Surrogate-model predictions

estimated r2SCAN+rVV10 gives PdCoO2 (01-15) (R-3m) on top of HfO2 (10-1) (P21/c) (remark: this method failed a lab check: work of separation) a work of separation of 1.67 J/m².
estimated r2SCAN+rVV10 predicts that PtCoO2 (01-12) (R-3m) on top of Pb (111) (Fm-3m) has a work of separation of 1.56 J/m².
estimated r2SCAN+rVV10 gives Al (100) (Fm-3m) on top of HgF2 (110) (Fm-3m) (remark: this method failed a lab check: work of separation) a work of separation of 3.74 J/m².
estimated r2SCAN+rVV10 predicts that Fm-3m NaI(100) on P42/mnm FeF2(001) has a work of separation of 0.92 J/m².
estimated r2SCAN+rVV10 predicts that P4mm BaTiO3(210) on I4/mcm CsN3(110) has a work of separation of 0.82 J/m².
estimated r2SCAN+rVV10 gives Pnma CaZrO3(100) on F-43m CdTe(110) a work of separation of 0.51 J/m².
estimated r2SCAN+rVV10 predicts that LaSeF (10-10) (P63/mmc) on top of CaSe (100) (Fm-3m) has a work of separation of 0.68 J/m².
estimated r2SCAN+rVV10 predicts that Cmcm Pd3Te2(110) on Fd-3m Si(111) (remark: this method failed a lab check: work of separation) has a work of separation of 2.51 J/m².
estimated r2SCAN+rVV10 predicts that RuAl (100) (Pm-3m) on top of RbH (110) (Fm-3m) (remark: this method failed a lab check: work of separation) has a work of separation of 1.56 J/m².
estimated r2SCAN+rVV10 predicts that Im-3m Na(110) on Pnma BaCeO3(001) (remark: this method failed a lab check: work of separation) has a work of separation of 0.68 J/m².
estimated r2SCAN+rVV10 predicts that P-3m1 Hf2N2S(0001) on F-43m GaN(111)A has a work of separation of 3.36 J/m².
estimated r2SCAN+rVV10 gives Pt2B (0001) (P63/mmc) on top of Sn (101) (I41/amd) a work of separation of 2.66 J/m².
estimated r2SCAN+rVV10 gives Fe3Al (100) (Fm-3m) on top of CuAl (10-1) (C2/m) a work of separation of 3.59 J/m².
estimated r2SCAN+rVV10 predicts that Zn2SnO4 (001) (Imma) [spinel (100)] on top of Cu2CdGeTe4 (001) (I-42m) has a work of separation of 0.93 J/m².
estimated r2SCAN+rVV10 gives Ir (111) (Fm-3m) on top of GaP (100) (F-43m) (remark: this method failed a lab check: work of separation) a work of separation of 3.68 J/m².
estimated r2SCAN+rVV10 predicts that P63/mcm Zr5Al3C(0001) on R-3m Sb(0001) has a work of separation of 1.83 J/m².
estimated r2SCAN+rVV10 predicts that TiAl (101) (P4/mmm) on top of TbMg (100) (Pm-3m) has a work of separation of 2.56 J/m².
estimated r2SCAN+rVV10 gives PtSi (100) (Pnma) on top of PtGe (001) (Pnma) a work of separation of 3.24 J/m².
estimated r2SCAN+rVV10 gives InTaO4 (010) (P2/c) on top of CaMg2N2 (10-11) (P-3m1) a work of separation of 1.32 J/m².
estimated r2SCAN+rVV10 predicts that P63/mmc Hf3Al3C5(0001) on R-3m B13C2(0001) has a work of separation of 3.37 J/m².
estimated r2SCAN+rVV10 predicts that Er (0001) (P63/mmc) on top of KO (110) (Cmce) (remark: this method failed a lab check: work of separation) has a work of separation of 2.26 J/m².
estimated r2SCAN+rVV10 predicts that Au (111) on top of CoSi2 (110) (remark: this method has passed no lab check, and failed one on pairs that react) has a work of separation of 2.52 J/m².
estimated r2SCAN+rVV10 predicts that AgLaOS (001) (P4/nmm) on top of Cu3NbSe4 (100) (P-43m) has a work of separation of 1.32 J/m².
estimated r2SCAN+rVV10 gives CoSi (110) (P213) on top of RbCaF3 (110) (Pm-3m) (remark: this method failed a lab check: work of separation) a work of separation of 0.91 J/m².
estimated r2SCAN+rVV10 predicts that NbAs (103) (I41md) on top of PrH2 (111) (Fm-3m) has a work of separation of 1.78 J/m².
estimated r2SCAN+rVV10 predicts that WC (10-10) (P-6m2) on top of Nb5Se4 (110) (I4/m) has a work of separation of 2.08 J/m².
estimated r2SCAN+rVV10 gives Ni(001) on BaO-ended BaSnO3(001) (cubic perovskite structure) (remark: this method failed a lab check: a work of adhesion's change between two substrates) a work of separation of 1.02 J/m².
estimated r2SCAN+rVV10 gives TiGa3 (112) (I4/mmm) on top of Ru5Si3 (010) (Pbam) a work of separation of 3.65 J/m².
estimated r2SCAN+rVV10 predicts that P63/mmc Nb2GaC(0001) on P6/mmm AlB2(0001) has a work of separation of 6.86 J/m².
estimated r2SCAN+rVV10 predicts that ZrSi (111) (Cmcm) on top of ZnS (100) (F-43m) (remark: this method failed a lab check: work of separation) has a work of separation of 1.04 J/m².
estimated r2SCAN+rVV10 gives Sb (0001) (R-3m) on top of LaRh2 (100) (Fd-3m) a work of separation of 2.23 J/m².
estimated r2SCAN+rVV10 predicts that Pm-3m ScAl3(100) on I41/amd ZrSiO4(110) (remark: this method failed a lab check: work of separation) has a work of separation of 1.3 J/m².